# Properties predicted by machine learning (not simulated directly)

## Ca3MgON2 (P4/mmm)
ML-r2SCAN shifted to the HSE06 gap results
photon energy hν at the 10 per micron onset of direct absorption: 3.2 eV

## Ge3N4 (10-10) covered by Ta3AlC2 (0001)
ML-r2SCAN+rVV10 results
interface dipole barrier: 0.9 eV

## monoclinic C6H5N3O (No. 14)
ML-r2SCAN+rVV10 shifted to the HSE06 gap results
direct optical absorption coefficient α at λ = 589 nm: 0 per μm

## triclinic Cl6PuRb2Tl (No. 2)
ML-r2SCAN+U+rVV10 shifted to the HSE06 gap results
long-wavelength refractive index: 1.7